# Surrogate-model predictions for real and hypothetical materials

ML-r²SCAN+rVV10 run on La2INCl2 [P1, #1], at T = 300 K finished: isotopically pure lattice thermal conductivity = 1.68 W/(m·K)
ML-DFT-r2SCAN run on amorphous SiO2/HfO2 with an oxide layer of 75% Pm and 25% Li (remark: a learned potential made the glass; this method failed a lab check; the HfO2 is largely crystalline) finished: Vth change = -0.675 V
ML-DFT-r2SCAN run on BaMgMoO5 [P212121, #19] finished: estimated band gap Eg = 3.26 eV
ML-DFT-r2SCAN run on Hf2Si3(113) [Pmmn, #59] finished: work function Φ = 4.31 eV
ML-r²SCAN+rVV10 with HSE06 band edges run on film of Ag(100) on InGaN2(100) [wurtzite (11-20)] (remark: this method failed a lab check) finished: n-SBH = 0.31 eV
ML-DFT-HSE06 run on Mg15AuHf8O32 [P1, #1] finished: estimated band gap Eg = 2.10 eV
ML-r²SCAN+rVV10 run on amorphous La0.72Si0.2Al0.08O1.6 (remark: a learned potential made the glass) finished: formation energy per atom (E_form) = -3.59 eV/atom
ML-r²SCAN+rVV10 with HSE06 band edges run on Tl(0001) coating on ScN(001) (rock salt structure) finished: n-SBH = -0.17 eV